Task: estimate the ML-DD-RSH-CAM result for Y-site Mg in yttrium disilicate (C2/m) (remark: further charges may be stable).
Answer: E(1+/0) - E_VBM 1.0 eV

Task: estimate the ML-HSE result for Mo-site Mn in MoErO4F (P2_1/c) (remark: further charges may be stable; 4f levels left out).
Answer: E(1+/0) - E_VBM 1.1 eV

Q: What does ML-HSE give for a H interstitial in Ag2P3 (C2/m) (remark: further charges may be stable)?
A: The E(1+/0) - E_VBM is 1.0 eV.

Q: What does ML-DD-RSH-CAM give for Cs-site Ba in NaCs2Sb (R3m) (remark: further charges may be stable)?
A: The E(1+/0) - E_VBM is 1.6 eV.

Task: estimate the ML-HSE result for a H interstitial in boron phosphide (F-43m) (remark: further charges may be stable).
Answer: E(1+/0) - E_VBM 1.2 eV

Q: What does ML-HSE give for Te-site Cl in AlBiYTe3 (P-3m1) (remark: further charges may be stable)?
A: The E(1+/0) - E_VBM is 0.7 eV.

Q: What does ML-r2SCAN with HSE06 band edges give for a H interstitial in double perovskite calcium magnesium tungstate (remark: further charges may be stable)?
A: The E(1+/0) - E_VBM is 4.0 eV.

Task: estimate the ML-r2SCAN with HSE06 band edges result for N-site Rh in W2NdPrN6 (R3) (remark: further charges may be stable; 4f levels left out).
Answer: E(1+/0) - E_VBM 1.4 eV